Values estimated by a neural network for possibly hypothetical materials

- LaMg10Cu2 (No. 69): ML-r2SCAN ħω_p 4.02 eV
- cubic Ir (100) on top of hexagonal InN (0001)A: ML-r²SCAN+rVV10 (remark: this method failed a lab check) interfacial work of separation 3.60 J/m^2
- Pd6Au2Sb (No. 12): ML-r2SCAN E_form -0.21 eV atom⁻¹
- GaN with an amorphous Hf0.7Tb0.3O1.85 overlayer: ML-r²SCAN with hybrid band edges (remark: a learned potential made the glass; this method failed a lab check; 4f levels left out) conduction band step from GaN to Hf0.7Tb0.3O1.85 1.78 eV
- Rb3Sc3NpS8 (R-3m): ML-r²SCAN+rVV10 effective mass of holes 9.2 m₀
- VRu2Rh (No. 67): ML-r2SCAN rigidity modulus 148 GPa
- LiSbS2 (No. 166): ML-GW (G0W0@r²SCAN) predicted band gap Eg 1.53 eV
- Fe3NiRuF15 (No. 2): ML-r²SCAN+U+rVV10 predicted band gap Eg 0.92 eV
- Cr3Po4(PO4)6 (P-1): ML-r²SCAN+U rigidity modulus 41.9 GPa
- Cmcm Pd3S(111) on P-43m Cu3NbSe4(110), fit 4: ML-r²SCAN+rVV10 with HSE06 band edges (remark: this method failed a lab check) φBn 1.17 eV
- CoMn2Se4 (No. 12): ML-r2SCAN predicted band gap Eg 0.00 eV
- HfB2O5(011) surface (No. 14): ML-r2SCAN ionization energy 7.33 eV
- Si12H12N2O2S2Zn (No. 15): ML-r²SCAN+rVV10 effective mass of holes 3.3 m₀
- CaGeAsP (No. 9), Ge-site Ga: ML-r²SCAN with HSE06 band edges (remark: further charges may be stable) (0/1-) charge transition level above the VBM 0.01 eV
- CoGe3 (No. 65): ML-r2SCAN E_form 0.11 eV atom⁻¹
- MnO(011) surface (No. 72): ML-r2SCAN ionization energy 3.97 eV
- CaGe2O5 (P-1), interstitial Ge: ML-HSE06 (remark: further charges may be stable) (0/1-) charge transition level above the VBM 4.15 eV
- Cd2SnSiAs4 (I-4), Mn on Si's site: an ML model of the study of a defect (r²SCAN+rVV10, against HSE06's band edges) (remark: further charges may be stable) defect formation energy (DFE) with EF at the center of the band gap, under defect-favoring growth conditions 1.01 eV
- CaY7Si16Ir4Pt12 (No. 115): ML-r2SCAN rigidity modulus 62 GPa
- amorphous HfSiO4 with a crystalline Be overlayer: ML-r2SCAN (remark: a learned potential made the glass) unrelaxed work of adhesion 1.38 J/m^2
- CuGeSi3As3(101) surface (No. 127), from the bulk band edges: ML-HSE06 ionization energy 5.06 eV
- MnHPO4·H2O (No. 4): ML-r²SCAN+U+rVV10 effective mass of holes 13.7 m₀
- Co3Ni2CdGe3 (P63/mmc), (0001) surface: ML-RPBE RPBE adsorption energy of S -0.95 eV
- amorphous Si0.4Sr0.28Sc0.28Ta0.04Ox: an ML model of a learned potential mass density 3.67 g/cm3